| crystal | space group | system | theory | defect formation energy [eV] |
|---|---|---|---|---|
| GeS3 | C2/m | neutral S vacancy, S-rich | ML-r2SCAN+rVV10 | 0.66 |